Estimated by a model fitted to DFT

We ran ML-r2SCAN+rVV10 on magnesium silicon arsenide (001) [I-42d] grown on zinc selenide (100) [F-43m] and found that its interfacial work of separation is 2.22 J/m2. When titanium silicon carbide (0001) [P6₃/mmc] grown on Ru₅Si₃ (100) [Pbam] is calculated with ML-r2SCAN+rVV10, the interfacial work of separation is 5.2 J/m2. We ran ML-r2SCAN+rVV10 on cerium (111)/N-terminated tantalum nitride (11−21) (ε-TaN type) (remark: this method has passed no lab check, and failed one on pairs that react) and found that its interfacial work of separation is 3.68 J/m2. We ran ML-r2SCAN+rVV10 on chromium dioxide (101) [P4₂/mnm] grown on magnesium (0001) [P6₃/mmc] and found that its interfacial work of separation is 2.7 J/m2. We ran ML-r2SCAN+rVV10 on I4/mmm Li2CN2(101) on P21/c La2SiO5(10-1) and found that its interfacial work of separation is 0.93 J/m2. We ran ML-r2SCAN+rVV10 on silver oxide (110) [Pn-3m] grown on gallium nitride (10-10) [P6₃mc] and found that its interfacial work of separation is 1.76 J/m2. We ran ML-r2SCAN+rVV10 on ErMg (111) [Pm-3m] grown on osmium (0001) [P6₃/mmc] and found that its interfacial work of separation is 3.71 J/m2. When I4/mcm Pt3Ge(112) on Cmc21 Sr2Nb2O7(010) is calculated with ML-r2SCAN+rVV10 (remark: this method failed a lab check: work of separation), the interfacial work of separation is 0.91 J/m2.